* ScSnF7 (P21), (100) surface, from the bulk band edges: ML-hybrid DFT (HSE06) ionisation energy 12.06 eV
* Sr3MgO4 (Pnnm), (100) surface, from the bulk band edges: ML-r²SCAN+U ionisation energy 4.08 eV
* (110)-oriented Mg2PN3 surface (Cmc2_1, orthorhombic), from the bulk band edges: ML-hybrid DFT (HSE06) ionisation energy 5.97 eV
* (311)-oriented Lu2ZnS4 surface (C2/m, monoclinic), from the bulk band edges: ML-hybrid DFT (HSE06) ionisation energy 6.47 eV
* (101)-oriented AgGaSi2P4 surface (Pc, monoclinic), from the bulk band edges: ML-hybrid DFT (HSE06) ionisation energy 5.66 eV
* CdP2 (P41212), (001) surface, from the bulk band edges: ML-hybrid DFT (HSE06) ionisation energy 5.09 eV
* (121)-oriented Li3Zn3AsP2 surface (I-4, tetragonal), from the bulk band edges: ML-DFT (r2SCAN) ionisation energy 4.34 eV
* (010)-oriented RaP2O6 surface (C2/c, monoclinic), from the bulk band edges: ML-hybrid DFT (HSE06) ionisation energy 9.38 eV
* (100)-oriented CuInSnS4 surface (P4_322, tetragonal), from the bulk band edges: ML-DFT (r2SCAN) ionisation energy 5.87 eV
* Fr2Be3S4 (Ibam), (010) surface, from the bulk band edges: ML-hybrid DFT (HSE06) ionisation energy 4.26 eV
* (31-2)-oriented Ac2WN4 surface (C2/m, monoclinic), from the bulk band edges: ML-DFT (r2SCAN) ionisation energy 4.12 eV
* (0001)-oriented HgNi2O3 surface (R-3m, rhombohedral), from the bulk band edges: ML-DFT (r2SCAN) ionisation energy 5.04 eV
* (10-11)-oriented LaTa3S6 surface (P6_3/mcm, hexagonal), from the bulk band edges: ML-DFT (r2SCAN) ionisation energy 4.20 eV
* C13H12FNO4 (P-1), (102) surface, from the bulk band edges: ML-hybrid DFT (HSE06) ionisation energy 6.27 eV
* (100)-oriented AlSbO2F2 surface (C2/c, monoclinic), from the bulk band edges: ML-hybrid DFT (HSE06) ionisation energy 6.84 eV
* CsRbAu2Se2 (Amm2), (100) surface, from the bulk band edges: ML-hybrid DFT (HSE06) ionisation energy 4.26 eV